Machine-learning estimates, not calculations

- 4H-SiC, Al_C-Mo_C complex: ML-predicted HSE06 (remark: shallow levels aren't counted) transition level above valence band (+1/0) 1.96 eV